# Predictions of a model fitted to DFT for known or invented materials

Q: What does ML-r²SCAN+rVV10 give for Si0.54Bi0.46O0.36N0.94 glass (remark: a learned potential made the glass)?
A: The Young's modulus (Y) is 99 GPa.

Q: What does ML-r²SCAN+rVV10 give for (SiO2)0.591(B2O3)0.201(GeO2)0.151(P2O5)0.057 glass (remark: a learned potential made the glass)?
A: The Young's modulus (Y) is 47.0 GPa.

Task: estimate the ML-r²SCAN+rVV10 result for P17Te83 glass (at.%) (remark: a learned potential made the glass).
Answer: Young's modulus (Y) 19.8 GPa

Q: What does ML-r²SCAN+rVV10 give for amorphous Zr45Al41Ga10Cu4 oxide (remark: a learned potential made the glass)?
A: The Young's modulus (Y) is 140 GPa.

Q: What does ML-r2SCAN give for amorphous Pt76Co17Si7 (remark: a learned potential made the glass; the modulus is about 15% above a fully relaxed glass's)?
A: The Young's modulus (Y) is 117 GPa.

Task: estimate the ML-r²SCAN+rVV10 result for (Ta2O5)0.79(Al2O3)0.21 glass (remark: a learned potential made the glass).
Answer: Young's modulus (Y) 93 GPa

Task: estimate the ML-r²SCAN+rVV10 result for (HfO2)0.728(La2O3)0.156(SiO2)0.116 glass (remark: a learned potential made the glass).
Answer: Young's modulus (Y) 115 GPa

Q: What does ML-r²SCAN+rVV10 give for amorphous Hf58La25Ti17 oxide (remark: a learned potential made the glass)?
A: The Young's modulus (Y) is 120 GPa.